A P atom occupying a Se lattice site (PSe) in rhombohedral ordered ZnTe0.25Se0.75 in R3m (optimal growth conditions for forming the defect) was studied in ML-r2SCAN+rVV10 with HSE06 band edges (remark: further charges may be stable), where its formation energy at the VBM for charge state -1 equals 0.95 eV.
A K atom occupying a Ba lattice site (KBa) in orthorhombic ordered Ba1.5Ca0.5Si in Ibam (optimal growth conditions for forming the defect) was studied in ML-r2SCAN with HSE06 band edges (remark: further charges may be stable), where its formation energy at the VBM for charge state -1 equals 0.72 eV.
Within ML-r2SCAN with HSE06 band edges, a Tb atom occupying a Ca lattice site (TbCa) in rhombohedral Bi2CaO6Zr in R3 (optimal growth conditions for forming the defect) (remark: further charges may be stable) is found to have a formation energy at the VBM for charge state -1 of 4.60 eV.
Within ML-r2SCAN with HSE06 band edges, a F self-interstitial (F_i) in rhombohedral F6ZnZr in R-3 (optimal growth conditions for forming the defect) (remark: further charges may be stable) is found to have a formation energy at the VBM for charge state -1 of 4.16 eV.
Within ML-r2SCAN+rVV10 with HSE06 band edges, F on Te's site in Cu2ZnGeTe4 in I-4 (in the growth that favours it most) (remark: further charges may be stable) is found to have a formation energy at the VBM for charge state -1 of 2.14 eV.
A Te atom occupying a Br lattice site (TeBr) in tetragonal Br2CuLi3Se6Si2Ti2 in I-42m (optimal growth conditions for forming the defect) was studied in ML-r2SCAN+rVV10 with HSE06 band edges (remark: further charges may be stable), where its formation energy at the VBM for charge state -1 equals 1.68 eV.
Ag on Sn's site in CsSnAs in P63mc (in the growth that favours it most) was studied in ML-r2SCAN with HSE06 band edges (remark: further charges may be stable), where its formation energy at the VBM for charge state -1 equals 0.99 eV.
Within ML-r2SCAN+rVV10 with HSE06 band edges, Y vacancy in YInSe3 in Cmc21 (in the growth that favours it most) (remark: further charges may be stable) is found to have a formation energy at the VBM for charge state -1 of 3.08 eV.
A Ti vacancy defect (VTi) in trigonal O6SrTeTi in P312 (optimal growth conditions for forming the defect) was studied in ML-r2SCAN with HSE06 band edges (remark: further charges may be stable), where its formation energy at the VBM for charge state -1 equals 8.56 eV.
A B-on-Lu antisite (BLu) in orthorhombic BLu3S6 in Cmc21 (optimal growth conditions for forming the defect) was studied in ML-r2SCAN with HSE06 band edges (remark: further charges may be stable), where its formation energy at the VBM for charge state -1 equals 4.01 eV.
N on S's site in Ca12Sn3Ir6S28 in Pc (in the growth that favours it most) was studied in ML-r2SCAN+rVV10 with HSE06 band edges (remark: further charges may be stable), where its formation energy at the VBM for charge state -1 equals 3.59 eV.
An As atom occupying a S lattice site (AsS) in monoclinic Ag2CdSSe3Si in Cm (optimal growth conditions for forming the defect) was studied in ML-r2SCAN+rVV10 with HSE06 band edges (remark: further charges may be stable), where its formation energy at the VBM for charge state -1 equals 1.71 eV.
Within ML-r2SCAN+rVV10 with HSE06 band edges, a Co atom occupying a Ge lattice site (CoGe) in orthorhombic GeSe2 in Fdd2 (optimal growth conditions for forming the defect) (remark: further charges may be stable) is found to have a formation energy at the VBM for charge state -1 of 2.71 eV.
A P-on-Ga antisite (PGa) in cubic GaP in F-43m (optimal growth conditions for forming the defect) was studied in ML-r2SCAN with HSE06 band edges (remark: further charges may be stable), where its formation energy at the VBM for charge state -1 equals 3.95 eV.
Within ML-r2SCAN with HSE06 band edges, a Cu-on-O antisite (CuO) in triclinic Cu2O7W2 in P-1 (optimal growth conditions for forming the defect) (remark: further charges may be stable) is found to have a formation energy at the VBM for charge state -1 of 4.27 eV.
Within ML-r2SCAN with HSE06 band edges, Pt on S's site in Sr2ZnS3 in Pnma (in the growth that favours it most) (remark: further charges may be stable) is found to have a formation energy at the VBM for charge state -1 of 4.05 eV.
Within ML-r2SCAN with HSE06 band edges, a Bi atom occupying a Pb lattice site (BiPb) in monoclinic Ag4CePbS8Zn2 in C2/c (optimal growth conditions for forming the defect) (remark: further charges may be stable) is found to have a formation energy at the VBM for charge state -1 of 1.28 eV.
H in an interstitial position (H_i) in orthorhombic Cr3In2O12 in Pbcn (optimal growth conditions for forming the defect) was studied in ML-r2SCAN with HSE06 band edges (remark: further charges may be stable), where its formation energy at the VBM for charge state -1 equals 5.39 eV.
A Ga atom occupying a Ge lattice site (GaGe) in hexagonal CuGeSe7Y3 in P63 (optimal growth conditions for forming the defect) was studied in ML-r2SCAN with HSE06 band edges (remark: further charges may be stable), where its formation energy at the VBM for charge state -1 equals 1.14 eV.
A Cu atom occupying a Be lattice site (CuBe) in rhombohedral Be3MgSe4 in R3m (optimal growth conditions for forming the defect) was studied in ML-r2SCAN with HSE06 band edges (remark: further charges may be stable), where its formation energy at the VBM for charge state -1 equals 1.41 eV.
A Hf atom occupying a La lattice site (HfLa) in orthorhombic LaO3Sc in Pnma (optimal growth conditions for forming the defect) was studied in ML-r2SCAN with HSE06 band edges (remark: further charges may be stable), where its formation energy at the VBM for charge state -1 equals 7.63 eV.
A C atom occupying an As lattice site (CAs) in chalcopyrite As2BeGe (optimal growth conditions for forming the defect) was studied in ML-r2SCAN with HSE06 band edges (remark: further charges may be stable), where its formation energy at the VBM for charge state -1 equals 2.54 eV.
A C atom occupying an As lattice site (CAs) in tetragonal As2Ge2O in P42mc (optimal growth conditions for forming the defect) was studied in ML-r2SCAN+rVV10 with HSE06 band edges (remark: further charges may be stable), where its formation energy at the VBM for charge state -1 equals 3.21 eV.
A Li atom occupying a Zn lattice site (LiZn) in leiteite As2O4Zn (optimal growth conditions for forming the defect) was studied in ML-r2SCAN+rVV10 with HSE06 band edges (remark: further charges may be stable), where its formation energy at the VBM for charge state -1 equals 2.77 eV.